Source of all values: a machine-learned model estimating the named method's output, not calculations or measurements. Some random noise has been added.

Property: segregation energy (energy change on moving the dopant from inside the semiconductor to its most stable interface site); system: one Li atom in an interstitial position at the interface of Hf2Cu (relaxed from COD 1524980) on Si(110) (remark: an idealized interface); estimated r2SCAN value: -0.6 eV.
For H at an interstitial site added to the vacancy-centred BiV cluster in silicon, the estimated HSE06 trap binding energy (last interstitial only, all species neutral, positive if trapped) is about 2.1 eV.
Estimated defect binding energy (pair and separate parts all uncharged, positive means bound) for the nearest-neighbour pair of one Co atom adsorbed on the sheet and Se on the Mo sublattice in monolayer MoTe2 (estimated HSE06): about 2.06 eV.
For a film of Ir(001) on Pd2Si(0001) (Fe2P structure) with 1.2e15 C atoms per square centimetre at the interface (remark: not checked against measurements), the relaxed work of separation (impurity left on the energetically preferred surface) expected from estimated r2SCAN is about 1.8 J/m2.
Within estimated HSE06, the defect-pair binding energy (all species neutral, positive for attraction) for the S_F substitutional defect and Al on the Ca sublattice on neighbouring sites in fluorite CaF2 comes to 5.72 eV.
For a film of CuPd(110) on bixbyite-type In2O3(110) with B at 0.25 monolayer coverage at the interface (remark: this method failed a lab check: a work of adhesion's change between two substrates), the work of separation expected from estimated r2SCAN+rVV10 is 2.6 J/m2.
For an interface between PdGa and Si(110) containing P on a host lattice site (remark: an idealized interface), estimated r2SCAN gives the segregation energy (best interface site versus semiconductor bulk, negative values favour pile-up) as -0.9 eV.
For Ni(001)/HfO2(-111) (baddeleyite structure) with a sheet density of 6.9e14 O atoms per cm² between film and substrate (remark: this method failed a lab check: a work of adhesion's change between two substrates), the film-substrate work of separation (including relaxation, with the impurity remaining on the surface where it is more stable) expected from estimated r2SCAN+rVV10 is 1.3 J/m².
